Machine-learning estimates for known or invented materials (not calculations).

Compound; Method; Remark; Density [g/cm³]
non-crystalline Al0.74Si0.15Ta0.11O1.685; ML-r2SCAN+rVV10; a learned potential made the glass; 3.81
non-crystalline Al0.56Si0.18Hf0.17Sc0.09O1.675; ML-r2SCAN+rVV10; a learned potential made the glass; 4.35
amorphous In24Si15Se61; ML-r2SCAN+rVV10; a learned potential made the glass; 4.56
a-Ca49Hf13Ni7Zr31; ML-r2SCAN meta-GGA; a learned potential made the glass; 3.90
amorphous As84Ge16 oxide; ML-r2SCAN+rVV10; a learned potential made the glass; 4.04
non-crystalline Si0.61Al0.3Ca0.09OxNy (N/(N+O) = 0.14); ML-r2SCAN+rVV10; a learned potential made the glass; 2.65
non-crystalline Al0.68Li0.32O1.18; ML-r2SCAN+rVV10; a learned potential made the glass; 2.74
non-crystalline In47Te43Y10; ML-r2SCAN+rVV10; a learned potential made the glass; 5.97
non-crystalline Mg16S70Te14; ML-r2SCAN+rVV10; a learned potential made the glass; 2.92
non-crystalline Ag15Ge32Si27Te26; ML-r2SCAN+rVV10; a learned potential made the glass; 5.48
amorphous Si72B28 oxynitride with 39% N; ML-r2SCAN+rVV10; a learned potential made the glass; 2.40
non-crystalline B0.74Sc0.26O1.5; ML-r2SCAN+rVV10; a learned potential made the glass; 2.51
a-Mo52W48; ML-r2SCAN meta-GGA; a learned potential made the glass; 14.31
non-crystalline Si0.61Y0.21Ca0.18OxNy (N/(N+O) = 0.55); ML-r2SCAN+rVV10; a learned potential made the glass; 3.46
non-crystalline Hf0.62Zr0.38OxNy (N/(N+O) = 0.22); ML-r2SCAN+rVV10; a learned potential made the glass; 8.20
non-crystalline Al0.46Ca0.31Si0.23O1.46; ML-r2SCAN+rVV10; a learned potential made the glass; 2.83
non-crystalline Zr0.75Si0.25O2; ML-r2SCAN+rVV10; a learned potential made the glass; 4.70
non-crystalline Ta0.55Pb0.32Ti0.13O1.955; ML-r2SCAN+rVV10; a learned potential made the glass; 7.56
non-crystalline Hf0.57Ti0.37Bi0.06O1.97; ML-r2SCAN+rVV10; a learned potential made the glass; 7.56
amorphous Ta51Hf41Ge8 oxide; ML-r2SCAN+rVV10; a learned potential made the glass; 8.01
non-crystalline Hf0.83Ti0.09Al0.08O1.96; ML-r2SCAN+rVV10; a learned potential made the glass; 8.69
non-crystalline Ga32Ge9S21Se38; ML-r2SCAN+rVV10; a learned potential made the glass; 4.30
amorphous Ta34Si28La23Zr15 oxide; ML-r2SCAN+rVV10; a learned potential made the glass; 5.79
amorphous Zr45Mo42Ni13; ML-r2SCAN meta-GGA; a learned potential made the glass; 8.05
non-crystalline Ga14Sn64Te22; ML-r2SCAN+rVV10; a learned potential made the glass; 5.87
a-In77Sr23; ML-r2SCAN+rVV10; a learned potential made the glass; 5.60
non-crystalline Ta0.71La0.17Zr0.12O2.27; ML-r2SCAN+rVV10; a learned potential made the glass; 7.30
a-La76W24; ML-r2SCAN meta-GGA; a learned potential made the glass; 7.84
non-crystalline Te0.53La0.43Al0.04O1.765; ML-r2SCAN+rVV10; a learned potential made the glass; 5.65
non-crystalline Y0.55Sr0.24Hf0.21O1.485; ML-r2SCAN+rVV10; a learned potential made the glass; 5.81
non-crystalline Si0.51Al0.29P0.2O1.955; ML-r2SCAN+rVV10; a learned potential made the glass; 2.35
amorphous Sc59Y41 oxide; ML-r2SCAN+rVV10; a learned potential made the glass; 4.45